Q: What does ML-r2SCAN with HSE06 band edges give for As on S's site in LaPS (space group Pnma) (remark: further charges may be stable)?
A: The transition level above valence band (0/-1) is 0.39 eV.

Task: estimate the ML-HSE result for O(F) in BiNaF₆ (space group R3̄, No. 148) (remark: further charges may be stable).
Answer: transition level above valence band (0/-1) 4.54 eV

Task: estimate the ML-HSE result for Se(S) in AlCsSeS (space group P2₁/c, No. 14) (remark: further charges may be stable).
Answer: transition level above valence band (0/-1) 3.80 eV

Q: What does ML-HSE give for V(Si) in Na₆Si₂O₇ (space group P2₁/c, No. 14) (remark: further charges may be stable)?
A: The transition level above valence band (0/-1) is 2.86 eV.